Properties predicted by machine learning (not calculations)

ML-r²SCAN+rVV10, quasi-harmonic to first order run on MgGa2O4 (R3m) finished: average linear CTE at room temperature (r2SCAN) = 6 ppm/°C
ML-r2SCAN run on non-crystalline B45Si9Ta46 (remark: a learned potential made the glass; the modulus is about 15% above a fully relaxed glass's) finished: Young modulus = 274 GPa
ML-r2SCAN run on LiHfN2 (I41/amd), (100) surface finished: WF = 4.4 eV
an ML model of a learned potential run on non-crystalline Ge33Se67 finished: mass density (ρ) = 3.9 g/cm³
ML-r2SCAN run on Na3Pt7B2 (R-3m), (21-34) surface plane finished: specific surface energy = 1.3 J/m2
ML-r2SCAN run on RuTc on amorphous ZrO2 (remark: a learned potential made the glass; this method failed a lab check) finished: effective work function (EWF) = 4.3 eV
ML-r2SCAN run on Ag5Au4Zn2 (P-1), (001) surface plane finished: WF = 4.5 eV
ML-r²SCANh run on NiZnTi2O6 (P42mc) finished: ε(0) = 48
ML-HSE06 run on non-crystalline Ga10Ge8Se5Te77 (remark: a learned potential made the glass) finished: predicted gap without tail states = 1.3 eV
an ML model of a learned potential run on non-crystalline S17Sb67Se7Si9 finished: mass density (ρ) = 5.1 g/cm³
ML-r2SCAN run on Y3PtC (Cmcm) finished: shear modulus G = 35 GPa
ML-r²SCAN with HSE06 band edges run on GeSiO4 (P3121), vanadium on the Ge site (remark: further charges may be stable) finished: (+1/0) donor level above the valence band = 3.4 eV
ML-r²SCAN+rVV10 run on non-crystalline Ta0.38Si0.29Y0.23Al0.1O2.025 (remark: a learned potential made the glass) finished: mass density (ρ) = 5.4 g/cm³
ML-r2SCAN run on amorphous SiO2–HfO2 dielectric stack incorporating a layer of Ag–V–O with cation fractions of 75% Ag and 25% V (remark: a learned potential made the glass; this method failed a lab check; the HfO2 is largely crystalline) finished: gate threshold voltage shift = -0.84 V
ML-HSE06 with spin–orbit coupling run on In0.5625Al0.0625Ga0.375As/In0.3125Al0.6875P on GaAs0.8125P0.1875(001) (remark: this method failed a lab check) finished: valence band offset Ev(first layer) − Ev(second layer) = 1.0 eV
ML-r²SCAN+rVV10 run on RuPt2 (P4/nmm) finished: B0 = 298 GPa